Machine-learning estimates, not calculations

Q: What does estimated r²SCAN+rVV10 give for C2/m TaSb2(10-1) on Fdd2 Ba3P4(010) (remark: this method failed a lab check: work of separation)?
A: The work of separation is 0.9 J m-2.

Q: What does estimated r²SCAN+rVV10 give for the Cmcm TiSi2(010)/R-3 Mo3Te4(10-11) interface?
A: The work of separation is 1.7 J m-2.